ML-r2SCAN+rVV10 gives MgZnGe$_{2}$As$_{3}$P (space group P1) a mean electron effective mass of 0.190 m_e. ML-r2SCAN+rVV10 gives Rb$_{2}$GdCl$_{5}$ (space group Pm) a mean electron effective mass of 41 m_e.